Values estimated by a neural network (not calculations):

ML-r2SCAN+rVV10 run on Ca3F8Hg (space group Pm-3m), Hg_Ca + Ca_Hg antisite pair, charge: 0 finished: energy to exchange two nearby atoms = 0.49 eV